Machine-learning estimates, not calculations

formula; functional; remark; work of separation [J m⁻²]
film of tetragonal Mo₃B₂ (100) on orthorhombic ZrPtGe (100); ML-r2SCAN+rVV10; -; 4.34
film of hexagonal cadmium (101̄0) on orthorhombic YGe (001); ML-r2SCAN+rVV10; -; 1.58
Pm-3m Cu3Au(100) on P42/nmc ZrO2(001); ML-r2SCAN+rVV10; this method failed a lab check: work of separation; 1.23
film of tetragonal Ta₂Se (001) on cubic scandium arsenide (100); ML-r2SCAN+rVV10; -; 0.43
film of rhombohedral diyttrium carbide (0001) on trigonal Mg₃Nb₆O₁₁ (0001); ML-r2SCAN+rVV10; this method failed a lab check: work of separation; 1.12
film of rhombohedral barium titanate (112̄0) on cubic Mg₃NF₃ (100); ML-r2SCAN+rVV10; -; 0.84
film of cubic Sc₃InN (110) on orthorhombic titanium monosilicide (210); ML-r2SCAN+rVV10; -; 2
film of Chevrel-phase Mo₃Te₄ (101̄1) on ferroelectric orthorhombic hafnium oxide (100); ML-r2SCAN+rVV10; this method failed a lab check: work of separation; 0.72
film of PbFCl-type lanthanum fluorosulfide (101) on tetragonal Sr₃Ti₂O₇ (001); ML-r2SCAN+rVV10; -; 0.63
film of cubic scandium monosulfide (100) on rhombohedral titanium(III) oxide (011̄2); ML-r2SCAN+rVV10; -; 1.8
film of half-Heusler yttrium platinum antimonide (100) on tetragonal manganese(II) fluoride (110); ML-r2SCAN+rVV10; -; 1.12
film of orthorhombic tin sesquisulfide (101) on orthorhombic cesium peroxide (010); ML-r2SCAN+rVV10; -; 0.34
film of bcc molybdenum (111) on trigonal magnesium bromide (0001); ML-r2SCAN+rVV10; this method failed a lab check: work of separation; 0.48
R-3m RbTbSe2(10-11) on P3121 Se(10-10); ML-r2SCAN+rVV10; -; 0.33
yttrium fluoride (111) (β-YF3 type)–nickel monoaluminide (110) interface; ML-r2SCAN+rVV10; this method failed a lab check: a work of adhesion's change between two substrates; 0.66
film of orthorhombic Ta₃I₇ (001) on rock-salt potassium fluoride (100); ML-r2SCAN+rVV10; -; 0.14
film of fcc copper (100) on rhombohedral ZnPtF₆ (011̄2); ML-r2SCAN+rVV10; this method failed a lab check: work of separation; 1.17
P-421c Pd4S(100) on Pnma Ba3GeO(010); ML-r2SCAN+rVV10; this method failed a lab check: work of separation; 1.76
film of bcc molybdenum (100) on hexagonal Ti₃Se₄ (101̄0); ML-r2SCAN+rVV10; -; 2.41
film of trirutile magnesium tantalate (100) on rhombohedral boron (101̄1); ML-r2SCAN+rVV10; -; 2.15
film of B2 YAg (110) on tetragonal barium molybdate (101); ML-r2SCAN+rVV10; this method failed a lab check: work of separation; 1.29
film of hexagonal tungsten carbide (101̄0) on hexagonal YCu₅ (101̄0); ML-r2SCAN+rVV10; -; 3.81
film of cubic TbNiSb (100) on orthorhombic magnesium tetraboride (101); ML-r2SCAN+rVV10; -; 2.19
film of pyrite-type palladium diantimonide (100) on L21 Co₂MnSn (100); ML-r2SCAN+rVV10; -; 2.73
film of cubic aluminum arsenide (110) on tetragonal copper gallium diselenide (103); ML-r2SCAN+rVV10; -; 0.88
SrO-terminated strontium titanate (001) (cubic perovskite type)–palladium (001) interface; ML-r2SCAN+rVV10; this method failed a lab check: a work of adhesion's change between two substrates; 1.18
P6/mmm YCu5(10-10) on R-3m Ti5Al2C3(0001); ML-r2SCAN+rVV10; -; 3.57
film of cubic ruthenium monosilicide (110) on β-PbF₂ (110); ML-r2SCAN+rVV10; -; 0.75
Pm-3n Cr3Si(111) on P6/mmm TiB2(0001); ML-r2SCAN+rVV10; -; 5.98
film of rhombohedral yttrium oxyfluoride (0001) on cubic boron arsenide (111)B; ML-r2SCAN+rVV10; -; 0.38
film of β′-TaRu (110) on tetragonal NaMgAs (001); ML-r2SCAN+rVV10; this method failed a lab check: work of separation; 1.2
film of tetragonal titanium hydride (101) on cubic nickel monoaluminide (111); ML-r2SCAN+rVV10; -; 2.71